Estimates from a network trained on simulations for materials that may not exist.

With ML-PBEsol, we obtain for tetragonal Mn₃B [P4₂/n] an intrinsic resistivity at 300 K of 183 μΩ cm.
Calculations on Hf4Sn3Bi2TeAs4 [C2/m] with ML-r2SCAN yield an intrinsic resistivity at 300 K of 37.8 μΩ cm.
Calculations on V2MoTe6 [C2/m] with ML-PBEsol + SOC yield an intrinsic resistivity at 300 K of 157 μΩ cm.
With ML-r2SCAN, we obtain for orthorhombic HfPd₂ [Cmme] an intrinsic resistivity at 300 K of 19.7 μΩ cm.
Calculations on cubic hafnium carbide [Fm-3m] with ML-PBEsol yield an intrinsic resistivity at 300 K of 12.7 μΩ cm.
Calculations on orthorhombic Ca₄ZrSiN₄ [Cmm2] with ML-r2SCAN yield an intrinsic resistivity at 300 K of 40.9 μΩ cm.
With ML-r2SCAN, we obtain for cubic La₃Pd₂₀P₆ [Fm-3m] an intrinsic resistivity at 300 K of 84 μΩ cm.
Calculations on La2In [P-62m] with ML-r2SCAN yield an intrinsic resistivity at 300 K of 178 μΩ cm.
Calculations on tetragonal NbZn₂Ga [P4/mmm] with ML-PBEsol yield an intrinsic resistivity at 300 K of 7.2 μΩ cm.
With ML-r2SCAN, we obtain for trigonal YZr₂N₃ [P-3m1] an intrinsic resistivity at 300 K of 17.7 μΩ cm.
Calculations on hexagonal Bi₃InS₂ [P6₃/mmc] with ML-r2SCAN yield an intrinsic resistivity at 300 K of 88 μΩ cm.
With ML-r2SCAN, we obtain for tetragonal Sr₂Al₆Tl₆InRh [P4/mmm] an intrinsic resistivity at 300 K of 32.6 μΩ cm.